Estimates from a network trained on simulations:

We ran ML-r2SCAN+rVV10 on SiCaNbON glass (31.1 at.% Si, 5.5 at.% Ca, 2.8 at.% Nb, 32.7 at.% O and 27.9 at.% N) (remark: a learned potential made the glass) and found that its energy of formation ΔEf is -2.1 eV/atom.